* MgCr6Sn in P-6m2: ML-r²SCAN spectral reflectance R(λ) at 450 nm 49.0 %
* YCoPt in P-6m2: ML-r²SCAN spectral reflectance R(λ) at 450 nm 54.6 %
* Y3Ge4 in Cmcm: ML-r²SCAN spectral reflectance R(λ) at 450 nm 49.5 %
* CaAlPd6 in P4/mmm: ML-r²SCAN spectral reflectance R(λ) at 450 nm 55.7 %
* ErCdGaPt9W3 in P4mm: ML-r²SCAN spectral reflectance R(λ) at 450 nm 56.4 %
* LaRhHf in P213: ML-r²SCAN spectral reflectance R(λ) at 450 nm 51.4 %
* RuCa2Ni in Cmcm: ML-r²SCAN spectral reflectance R(λ) at 450 nm 50.6 %
* NbZrW4Mo2 in P-4m2: ML-r²SCAN spectral reflectance R(λ) at 450 nm 54.4 %
* PdCo in Cmcm: ML-r²SCAN spectral reflectance R(λ) at 450 nm 63.6 %
* LaSiB in P-6m2: ML-r²SCAN spectral reflectance R(λ) at 450 nm 44.3 %
* Mg2Au2Sn in P4/mbm: ML-r²SCAN spectral reflectance R(λ) at 450 nm 78.5 %
* Zr3Al10Cr5In5Si2 in Amm2: ML-r²SCAN spectral reflectance R(λ) at 450 nm 53.9 %
* Ba2RhNi2 in C2/m: ML-r²SCAN spectral reflectance R(λ) at 450 nm 49.8 %
* Ta2Zn2CuPdRh2 in F-43m: ML-r²SCAN spectral reflectance R(λ) at 450 nm 48.4 %
* Zn3Ga2Re9Ge in R-3m: ML-r²SCAN spectral reflectance R(λ) at 450 nm 54.5 %
* Zr3AlNi2B5 in Imm2: ML-r²SCAN spectral reflectance R(λ) at 450 nm 45.8 %